Properties predicted by machine learning for possibly hypothetical materials:

NaNbCl6 [P21/c] was studied in ML-r2SCAN+rVV10, where its predicted band gap equals 2.52 eV.